InGaRu2O6 (space group R32, No. 155) | ML-DFT-HSE06 | RI 2.67
CaLaMnSnO6 (space group P1, No. 1) | ML-DFT-HSE06 | RI 2.10